Learned estimates of DFT results:

Task: estimate the ML-r²SCAN+rVV10 result for Ni(110) on a Hf$_{2}$S(0001) substrate (remark: this method failed a lab check).
Answer: ideal work of separation (W$_{sep}$) 4.9 J/m^2